Co2Nb4O13 (space group C2/m)
functional: ML-r²SCAN
estimated VBM–CBM gap: 0.98 eV

Nb6GeC3 (space group P21/m)
functional: ML-r²SCAN
formation energy from the elements: -0.55 eV per atom

Ba3Th3AlP7 (space group R-3m)
functional: ML-r²SCAN+rVV10
static ε_r: 29.0

CsKRb2Gd2Sb2S8 (space group P1)
functional: ML-r²SCAN+rVV10
conduction-band effective mass: 1.19 mₑ